According to ML-RPBE, the (311) surface of Y2SnSi (space group Amm2) has an energy of adsorption of CO (GGA-RPBE) of -0.99 eV.
According to an ML model of the study of adsorption in HSE06 (starting from r²SCAN+rVV10's structures), the (102) surface of HfMn2S3 (space group Amm2) has an E_ads(S) from HSE06 of -1.40 eV.
According to ML-RPBE, Ni8Al(105) (space group I4/mmm) has a H adsorption energy (RPBE) of -0.52 eV.
At the ML-r2SCAN meta-GGA level, the (131) surface of ZnSi5MoPd2 (space group Cmmm) shows a H adsorption energy (r2SCAN) of -0.47 eV.
At the ML-RPBE level, ThPS(001) (space group P4/nmm) shows a N adsorption energy (RPBE) of 1.10 eV.
According to ML-RPBE, UZr3C4(100) (space group I4132) has a N adsorption energy (RPBE) of -0.77 eV.
According to ML-r2SCAN meta-GGA, the (101) surface of ThIrSi (space group Pnma) has a F adsorption energy (r2SCAN) of -2.60 eV.
At the ML model of the study of adsorption in HSE06 (starting from r²SCAN's structures) level, the (221) surface of Sc2SeO6 (space group P42/mnm) shows an E_ads of OH (HSE06) of 1.34 eV.
According to ML-RPBE, the (001) surface of LiRh2O4 (space group P2/m) has an O adsorption energy (RPBE) of 3.40 eV.
According to ML-r2SCAN meta-GGA, Sn2AsO5(001) (space group C2/m) has an O adsorption energy (r2SCAN) of 2.45 eV.
According to an ML model of the study of adsorption in HSE06+D4 (starting from r²SCAN's structures), Sr3Ag2Sb3(100) (space group Cmcm) has a hydrogen adsorption energy E_ads at the HSE06-D4 level of -0.31 eV.
At the ML model of the study of adsorption in HSE06+D4 (starting from r²SCAN's structures) level, Li2AlRhTi2O8(010) (space group P212121) shows a ΔE_ads(CO) at the HSE06-D4 level of -1.80 eV.
According to an ML model of the study of adsorption in HSE06 (starting from r²SCAN's structures), K2BaPb4(110) (space group C2/c) has an E_ads of H2O (HSE06) of -0.44 eV.
According to an ML model of the study of adsorption in HSE06+D4 (starting from r²SCAN's structures), SrAg4F12(100) (space group Im-3) has a hydrogen adsorption energy E_ads at the HSE06-D4 level of -1.86 eV.
According to ML-RPBE, AuSnAs(100) (space group C2) has an O adsorption energy (RPBE) of 1.02 eV.
According to an ML model of the study of adsorption in HSE06 (starting from r²SCAN's structures), V13Se2(11-1) (space group P-1) has an E_ads(F) from HSE06 of -2.32 eV.
According to an ML model of the study of adsorption in HSE06+D4 (starting from r²SCAN's structures), the (11-20) surface of LaY2In3S9 (space group P63) has a ΔE_ads(OH) at the HSE06-D4 level of 0.05 eV.
At the ML-RPBE level, the (0001) surface of Al2Te3 (space group P-3m1) shows an energy of adsorption of CO (GGA-RPBE) of -0.03 eV.
At the ML model of the study of adsorption in HSE06 (starting from r²SCAN+rVV10's structures) level, Nb2O5(001) (space group Pmmn) shows an E_ads(H) from HSE06 of 0.24 eV.
At the ML-r2SCAN meta-GGA level, Cr5InAs(001) (space group P4/mmm) shows a F adsorption energy (r2SCAN) of -1.24 eV.
According to an ML model of the study of adsorption in HSE06+D4 (starting from r²SCAN's structures), NbVB(211) (space group I4/mmm) has a nitrogen adsorption energy E_ads at the HSE06-D4 level of -2.80 eV.
According to ML-r2SCAN meta-GGA, V5Mn13Fe2(001) (space group I4/m) has a Cl adsorption energy (r2SCAN) of -2.23 eV.
According to ML-RPBE, LaAgO3(111) (space group Ibca) has a Cl adsorption energy (RPBE) of 0.14 eV.
At the ML-r2SCAN meta-GGA level, Sc5CoAl4(203) (space group P4/mmm) shows a COOH adsorption energy using the regularized-restored SCAN (r²SCAN) functional of -2.92 eV.